Estimates, from a fitted model

# ML-estimated atomic volume [Å³]; ML-estimated thermal conductivity κ [W/(m K)]; ML-estimated shear modulus μ [gigapascals]
LuH2SeBrO7: 13.3 1.36 19.5
SnHg2GeAs4: 26 2.02 27.1
tetragonal CaBaPF (P4/nmm, no. 129): 25 1.88 26.3
Hg2Sn2Tl4ZrO10: 16.8 0.97 24.9
PdS2Cl6: 26 2.06 5.8
Ni2Gd2O5: 11.7 3.14 69
Ga1.47Sb0.53Te0.006: 23 12.8 27.1
CoAgAsO4: 12.3 2.08 30.7
NdCsS4: 28 1.13 17.9
CsNaCuAsO4F: 16.0 1.77 20.1
Bi10Cu5Ba10O29: 17.1 1.42 31.7
Ir9Cr3S22: 16.3 7.5 69
SmNi2B2: 12.5 20.3 73
C3H2As2NF4: 13.9 1.73 5.3
LiVNi0.95Be0.05O4: 10.4 3.62 56
H2Fe6C23O23 (P-1): 15.1 5.0 12.3
KNa2LaO3 (Pmmn): 16.9 1.80 28.8
AlCe3Br3: 31 0.94 20.7
Li4TeCr3O14: 12.7 2.40 22.1
C14Se4Br3: 19.4 3.24 6.2
Rb2NiP2MoO10: 14.9 1.82 27.7
Ca2SiBr2O3: 18.6 2.05 25.3
monoclinic SnTl2HfS4 (C2/c, no. 15): 25 0.69 18.0
AgHo3GeS7: 21 0.95 34.1